Task: estimate the ML-DFT (r2SCAN) result for LaCsF₄ (No. 189).
Answer: r2SCAN-BTE orientationally averaged lattice thermal conductivity at 300 K in the isotopically pure limit 2.06 W/(m·K)

Task: estimate the ML-r2SCAN+rVV10 result for Si-Zr-B-O glass (cation ratio Si:Zr:B = 74:20:6) (remark: a learned potential made the glass).
Answer: formation energy per atom (E_form) -3.06 eV atom⁻¹